These calculated values have been blurred a little, so none is exact

Calculations on a Cl atom occupying a C lattice site paired with a B atom occupying a Si lattice site in 4H-SiC (space group P63mc) with approximate HSE06 hybrid DFT yield an E_bind for neutral pair from neutral constituents (positive if bound) of 4.48 eV.
With approximate HSE06 hybrid DFT, we obtain for a Ta atom occupying a Hf lattice site paired with a Mg atom occupying a Hf lattice site in HfO2 (space group Pca21) a (-/2-) defect level above the top of the valence band of 4.96 eV.
With approximate HSE06 hybrid DFT, we obtain for a Si atom occupying a Ga lattice site paired with an O atom occupying an As lattice site in ZB GaAs an E_bind for EF at midgap (positive if bound) of 0.68 eV.
Calculations on vacancy-mediated La diffusion on the Sc sublattice in bixbyite Sc2O3 (3- charge state) with approximate r2SCAN meta-GGA yield a migration barrier for 3D percolation of 2.98 eV.
With approximate HSE06 hybrid DFT, we obtain for a nitrogen–boron divacancy in c-BN (remark: v_N can rearrange into a lower defect) an E_bind for V_{B}^- + V_{N}^+ -> (V_{B}-V_{N})^0 (positive if bound) of 2.86 eV.
Calculations on S migration by the vacancy mechanism in BAs (space group F-43m) (zinc-blende, on As's site, paired with a vacancy of As, charge 0) with approximate r2SCAN meta-GGA (remark: In r2SCAN the search met a form with two or more host atoms on other elements' sites, 4.0 eV under the path's top; The program warned of excitonic_instability at the lowest form or on the highest hop, so an electronic state may not be the lowest; At the highest saddle the closed shell isn't the lowest electronic state) yield a migration barrier for 3D percolation of 6.73 eV.
Calculations on Al on Ge's site next to Sn on Ge's site in diamond-cubic Ge (space group Fd-3m) with approximate HSE06 hybrid DFT yield an E_bind for Al_{Ge}^- + Sn_{Ge}^0 -> (Al_{Ge}-Sn_{Ge})^- (positive if bound) of -0.02 eV.
With approximate r2SCAN meta-GGA, we obtain for O interstitial migration in wurtzite GaN (neutral charge state) an E_mig within the (0 0 1) plane of 1.72 eV.
With approximate HSE06 hybrid DFT, we obtain for Te at a substitutional site paired with Te at a substitutional site in diamond cubic Si an E_bind for Te_{Si}^+ + Te_{Si}^+ -> (Te_{Si}-Te_{Si})^2+ (positive if bound) of 1.06 eV.
Calculations on In migration by the vacancy mechanism in Pt (space group Fm-3m) (fcc, on Pt's site, paired with a vacancy of Pt) with approximate r2SCAN meta-GGA yield a migration barrier for 3D percolation of 1.65 eV.
With approximate HSE06 hybrid DFT, we obtain for N on O's site next to S on O's site in wurtzite ZnO (space group P63mc) (remark: N_O–S_O can rearrange into a lower defect) an E_bind for N_{O}^- + S_{O}^0 -> (N_{O}-S_{O})^- (positive if bound) of -0.49 eV.
Calculations on a Sn vacancy paired with a Ta atom occupying a Sn lattice site in tetragonal rutile SnO2 with approximate HSE06 hybrid DFT (remark: the host may rearrange around Ta_Sn–v_Sn(0); Ta_Sn–v_Sn can rearrange into a lower defect; the host may rearrange around v_Sn(-1); v_Sn can rearrange into a lower defect) yield an E_bind for Ta_{Sn}^+ + V_{Sn}^- -> (Ta_{Sn}-V_{Sn})^0 (positive if bound) of 2.32 eV.
Calculations on P interstitial migration in zincblende ZnSe (1- charge state) with approximate r2SCAN meta-GGA yield a migration barrier for 3D percolation of 0.5 eV.
With approximate HSE06 hybrid DFT, we obtain for vanadium interstitial migration in zircon-type HfSiO4 (2+ charge state, unpaired electrons: 3) a migration energy (Em) parallel to [0 0 1] of 0.82 eV.
With approximate HSE06 hybrid DFT, we obtain for Ar interstitial migration in θ-Al2O3 (neutral charge state) a migration energy (Em) parallel to [0 1 0] of 0 eV.
Calculations on Ge on C's site next to interstitial C in C (space group Fd-3m) with approximate HSE06 hybrid DFT yield an E_bind for EF at midgap (positive if bound) of 1.25 eV.
Calculations on Au migration by the interstitial mechanism in TiO2 (space group P42/mnm) (rutile, charge +1) with approximate r2SCAN meta-GGA yield a migration energy (Em) parallel to [0 0 1] of 0.76 eV.
Calculations on a Si atom occupying a Zr lattice site paired with a Sc atom occupying a Zr lattice site in monoclinic ZrO2 with approximate HSE06 hybrid DFT (remark: the host may rearrange around Sc_Zr–Si_Zr(+1)) yield an E_bind for Sc_{Zr}^0 + Si_{Zr}^+ -> (Sc_{Zr}-Si_{Zr})^+ (positive if bound) of 0.6 eV.
Calculations on F on O's site next to interstitial H in InGaZnO4 (space group P2/m) (an ordered alloy) with approximate HSE06 hybrid DFT yield an E_bind for F_{O}^+ + H_{i}^+ -> (F_{O}-H_{i})^2+ (positive if bound) of 0.02 eV.
Calculations on Mg on Si's site next to a vacancy of N in beta-Si3N4 (space group P63/m) with approximate HSE06 hybrid DFT yield an E_bind for neutral pair from neutral constituents (positive if bound) of 4.98 eV.
With approximate HSE06 hybrid DFT, we obtain for a Li atom occupying a Ga lattice site paired with a Ca atom occupying a Ga lattice site in monoclinic Ga2O3 an E_bind for Ca_{Ga}^- + Li_{Ga}^0 -> (Ca_{Ga}-Li_{Ga})^- (positive if bound) of 0.89 eV.
Calculations on an O vacancy paired with a C atom occupying a N lattice site in sinoite (Si2N2O) with approximate HSE06 hybrid DFT yield a (0/-) defect level above the top of the valence band of 2.33 eV.
With approximate HSE06 hybrid DFT, we obtain for H in an interstitial position paired with a Zr atom occupying an Y lattice site in cubic Y2O3 (space group Ia-3) an E_bind for Zr_{Y}^0 + H_{i}^- -> (Zr_{Y}-H_{i})^- (positive if bound) of -0.17 eV.
With approximate HSE06 hybrid DFT, we obtain for a P vacancy paired with a Cd atom occupying an In lattice site in zincblende InP an E_bind for EF at the CBM (positive if bound) of 0.3 eV.
With approximate HSE06 hybrid DFT, we obtain for a vacancy of Mo next to a vacancy of Mo in 2H-MoS2 (space group P63/mmc) (remark: v_Mo–v_Mo can rearrange into a lower defect) an E_bind for V_{Mo}^- + V_{Mo}^- -> (V_{Mo}-V_{Mo})^2- (positive if bound) of 2.57 eV.
With approximate HSE06 hybrid DFT, we obtain for an Al vacancy paired with a Zn atom occupying an Al lattice site in wurtzite AlN (remark: Zn_Al–v_Al can rearrange into a lower defect; v_Al can rearrange into a lower defect) an E_bind for neutral pair from neutral constituents (positive if bound) of 0.79 eV.
With approximate HSE06 hybrid DFT, we obtain for a Ta atom occupying a Hf lattice site paired with a Mg atom occupying a Hf lattice site in ZrHfO4 (space group Pc) (modeled as an ordered alloy) (remark: the host may rearrange around Mg_Hf–Ta_Hf(+2); the host may rearrange around Mg_Hf(+1); a lower state of Mg_Hf(+1) may be missing) an E_bind for Mg_{Hf}^+ + Ta_{Hf}^+ -> (Mg_{Hf}-Ta_{Hf})^2+ (positive if bound) of -0.27 eV.
Calculations on a W atom occupying an In lattice site paired with a Hf atom occupying an In lattice site in bixbyite In2O3 (space group Ia-3) with approximate HSE06 hybrid DFT yield an E_bind for neutral pair from neutral constituents (positive if bound) of -1.05 eV.
With approximate HSE06 hybrid DFT, we obtain for an O vacancy paired with a Zn atom occupying a Cu lattice site in cuprite (Cu2O) an E_bind for Zn_{Cu}^- + V_{O}^0 -> (Zn_{Cu}-V_{O})^- (positive if bound) of 0.84 eV.
Calculations on an In vacancy paired with a Te atom occupying an As lattice site in CuAu-I ordered GaInAs2 (space group P-4m2) (modeled as an ordered alloy) with approximate HSE06 hybrid DFT (remark: v_In can rearrange into a lower defect) yield an E_bind for Te_{As}^+ + V_{In}^2- -> (Te_{As}-V_{In})^- (positive if bound) of 1.23 eV.
Calculations on C interstitial migration in fcc Rh with approximate r2SCAN meta-GGA yield a migration barrier for 3D percolation of 1.78 eV.
With approximate HSE06 hybrid DFT, we obtain for an O vacancy paired with a F atom occupying an O lattice site in A-type La2O3 a (+/-) defect level below the bottom of the conduction band of 0.45 eV.